Estimated by a model fitted to DFT

ML-predicted HSE06 predicts that an extra, interstitial C atom beside S substituting for O in monoclinic HfO2 in P21/c (remark: shallow levels aren't counted) has a ε(-3/-4) − E_V of 5.65 eV.
ML-estimated HSE06 predicts that a N_O substitution beside K substituting for Zr in HfZrO4 in Pc (an ordered alloy) (remark: shallow levels aren't counted) has a position of the 0/-1 level above the VBM of 2.41 eV.
estimated HSE06 gives the C_i-H_i pair in zinc-blende AlAs in F-43m (remark: shallow levels aren't counted) a +1/0 level relative to the VBM of 0.98 eV.
ML-estimated HSE06 predicts that rhenium replacing a gallium atom paired with interstitial carbon in wurtzite GaN (remark: shallow levels aren't counted) has a transition level above valence band (0/-1) of 2.97 eV.
ML-predicted HSE06 predicts that the O monovacancy with one Ba atom in place of a host Ga atom as its nearest neighbour in β-Ga2O3 (remark: shallow levels aren't counted) has a +1/-1 thermodynamic level (from VBM) of 3.51 eV.
surrogate HSE06 gives the Co_i defect as a nearest neighbour of one Br atom in place of a host O atom in α-Al2O3 in R-3c (remark: shallow levels aren't counted) a ε(0/-2) referenced to the valence band edge of 7.75 eV.
ML-HSE06 predicts that Ge on B's site next to Si on N's site in cubic BN (remark: shallow levels aren't counted) has a location of ε(+2/+1) above the valence band edge of 0.88 eV.
ML-estimated HSE06 predicts that the Be-on-Ge substitution paired with As at a site normally held by Ge at nearest-neighbour distance in rutile GeO2 in P42/mnm (remark: shallow levels aren't counted) has a E(+1/0) − E_VBM of 0.52 eV.
ML-HSE06 gives Al on Si's site next to interstitial F in 4H-SiC (remark: shallow levels aren't counted) a thermodynamic 0/-2 level above the valence band of 1.59 eV.
surrogate HSE06 predicts that a complex of a vacancy left by a missing W atom and Zn on the W sublattice at nearest-neighbour separation in 2H-WSe2 (remark: shallow levels aren't counted) has a position of the 0/-1 level above the VBM of 0.53 eV.
ML-estimated HSE06 predicts that a nearest-neighbor pair of substitutional molybdenum on the lanthanum sublattice and gallium substituting for oxygen in hexagonal La2O3 (remark: shallow levels aren't counted) has a transition level above valence band (-3/-4) of 4.98 eV.
estimated HSE06 predicts that Ba on Be's site next to C on Be's site in wurtzite BeO (remark: shallow levels aren't counted) has a thermodynamic charge transition level (-5/-6) from the valence band of 9.52 eV.
ML-HSE06 predicts that C on O's site next to S on O's site in rutile SnO2 (remark: shallow levels aren't counted) has a ε(+2/0) above the valence band maximum of 2.56 eV.
ML-estimated HSE06 gives N replacing a C atom beside Cr on the C site in cubic diamond (C) (remark: shallow levels aren't counted) a +2/+1 level relative to the VBM of 0.68 eV.
surrogate HSE06 predicts that the nearest-neighbour pair of one Ge atom in place of a host Y atom and S at a site normally held by O in bixbyite Y2O3 (remark: shallow levels aren't counted) has a ε(-1/-2) above the valence band maximum of 5.07 eV.
surrogate HSE06 predicts that a nearest-neighbor pair of scandium in place of one silicon atom and a Mg_Si substitution in α-quartz SiO2 (remark: shallow levels aren't counted) has a ε(-1/-2) referenced to the valence band edge of 4.02 eV.
surrogate HSE06 gives Nb on Al's site next to Zn on Al's site in wurtzite AlN (remark: shallow levels aren't counted) a transition level above valence band (0/-1) of 4.42 eV.
ML-HSE06 predicts that the C_Ti-W_Ti complex in anatase (TiO2) (remark: shallow levels aren't counted) has a transition level above valence band (+1/0) of 3.5 eV.
estimated HSE06 predicts that a nearest-neighbor pair of titanium in place of one zirconium atom and sulfur in place of one oxygen atom in monoclinic ZrO2 (remark: shallow levels aren't counted) has a ε(+2/0) − E_V of 2.02 eV.
ML-estimated DFT-HSE06 gives a pair made of the vanadium interstitial and sodium at the zinc position in zincite (zinc(II) oxide) (remark: shallow levels aren't counted) a charge-state transition level (+/0) referenced to the VBM of 2.39 eV.
surrogate HSE06 gives the C_Ge-H_i pair in SiGe, ordered as zinc blende (the real alloy is random) (remark: shallow levels aren't counted) a E(0/-1) − E_VBM of 0.58 eV.
estimated HSE06 predicts that a nearest-neighbor pair of Mg replacing a Hf atom and Fe substituting for Si in hafnon, HfSiO4 (remark: shallow levels aren't counted) has a ε(+2/+1) − E_V of 0.21 eV.
ML-predicted HSE06 gives a nearest-neighbor pair of substitutional tungsten on the zirconium sublattice and iodine substituting for oxygen in zircon, ZrSiO4 (remark: shallow levels aren't counted) a +1/0 level relative to the VBM of 4.78 eV.
ML-estimated HSE06 predicts that the Be_Si-I_O pair in orthorhombic Si2N2O (remark: shallow levels aren't counted) has a ε(0/-1) referenced to the valence band edge of 1.77 eV.
ML-estimated HSE06 predicts that Sn on the Zn sublattice paired with Cu at an interstitial site at nearest-neighbour distance in zinc-blende ZnTe (remark: shallow levels aren't counted) has a ε(+1/-1) above the valence band maximum of 1.97 eV.
ML-predicted HSE06 predicts that Al on the Mo sublattice with the Re-on-Mo substitution as its nearest neighbour in bulk 2H-MoS2 (remark: shallow levels aren't counted) has a ε(-1/-2) − E_V of 0.67 eV.